AgZn3GaS5 (space group P1) was studied in ML-r²SCAN (remark: without LO-TO splitting), where its maximum zone-center phonon frequency (no LO-TO splitting) equals 366 cm⁻¹.